## amorphous boron silicon aluminum oxide (B$_{0.34}$Si$_{0.34}$Al$_{0.32}$O$_{1.67}$)
ML-r²SCAN+rVV10 results
remark: a learned potential made the glass
Young's modulus: 62 GPa

## amorphous As-Se-Hf (40 at.% Se and 15 at.% Hf, balance As)
ML-r²SCAN+rVV10 results
remark: a learned potential made the glass
Young's modulus: 27 GPa

## amorphous strontium aluminum lanthanum oxide (Sr$_{0.48}$Al$_{0.38}$La$_{0.14}$O$_{1.26}$)
ML-r²SCAN+rVV10 results
remark: a learned potential made the glass
Young's modulus: 71 GPa

## amorphous zirconium aluminum titanium oxide (Zr$_{0.67}$Al$_{0.29}$Ti$_{0.04}$O$_{1.855}$)
ML-r²SCAN+rVV10 results
remark: a learned potential made the glass
Young's modulus: 143 GPa

## amorphous boron silicon strontium phosphorus oxide (B$_{0.51}$Si$_{0.2}$Sr$_{0.19}$P$_{0.1}$O$_{1.605}$)
ML-r²SCAN+rVV10 results
remark: a learned potential made the glass
Young's modulus: 47 GPa

## amorphous As-Te-Si-S (18 at.% Te, 11 at.% Si and 11 at.% S, balance As)
ML-r²SCAN+rVV10 results
remark: a learned potential made the glass
Young's modulus: 23 GPa

## amorphous LaTiON (43.7 at.% La, 3.3 at.% Ti, 14.8 at.% O and 38.2 at.% N)
ML-r²SCAN+rVV10 results
remark: a learned potential made the glass
Young's modulus: 64 GPa

## amorphous hafnium zinc zirconium oxide (Hf$_{0.36}$Zn$_{0.33}$Zr$_{0.31}$O$_{1.67}$)
ML-r²SCAN+rVV10 results
remark: a learned potential made the glass
Young's modulus: 128 GPa